Q: What does ML-r²SCAN give for Ag5In2F12 [C2/m]?
A: The electron m* (∥ c) is 10.4 m₀.